Surrogate-model predictions

estimated r²SCAN+rVV10 run on YGe(010) on an yttrium phosphate (100) substrate (remark: this method failed a lab check: work of separation) finished: work of separation W_sep = 0.97 J/m2
estimated r²SCAN+rVV10 run on palladium silicide (10-10) on a rubidium tetrafluoroaluminate (111) substrate (remark: this method failed a lab check: work of separation) finished: work of separation W_sep = 0.4 J/m2
estimated r²SCAN+rVV10 run on Ta(110) on HfSiO4(101) (zircon structure) (remark: this method failed a lab check: a work of adhesion's change between two substrates) finished: work of separation W_sep = 1.8 J/m2
estimated r²SCAN+rVV10 run on SrMg2Bi2(0001) on a sodium bromide (100) substrate finished: work of separation W_sep = 0.43 J/m2
estimated r²SCAN+rVV10 run on NaScO2(10-14) on a strontium indate (001) substrate finished: work of separation W_sep = 1.28 J/m2
estimated r²SCAN+rVV10 run on niobium digermanide (10-11) on a SrSi6N8(010) substrate (remark: this method failed a lab check: work of separation) finished: work of separation W_sep = 1.9 J/m2
estimated r²SCAN+rVV10 run on Nb4AlC3(0001) on a beryllium telluride (110) substrate (remark: this method failed a lab check: work of separation) finished: work of separation W_sep = 2.08 J/m2
estimated r²SCAN+rVV10 run on dimolybdenum carbide (110)–ruthenium(0001) interface (remark: this method has passed no lab check, and failed one on pairs that react) finished: work of separation W_sep = 4.56 J/m2